Estimated by a model fitted to DFT

* HfZrO4 (Pc, monoclinic), W_Hf–V_O pair, chemically ordered alloy: ML-HSE06 (remark: shallow levels aren't counted) E(2+/+) - E_VBM 3.49 eV
* alpha-quartz SiO2 (P3221), Br on O's site next to C on O's site: ML-HSE06 (remark: shallow levels aren't counted) E(3+/+) - E_VBM 1.17 eV
* Si, Cu_i–O_i pair: ML-predicted HSE06 (remark: shallow levels aren't counted) E(+/0) - E_VBM 1.07 eV
* 2H-MoS2 (P63/mmc), Al on Mo's site next to Re on Mo's site: ML-predicted HSE06 (remark: shallow levels aren't counted) E(0/−) - E_VBM 0.05 eV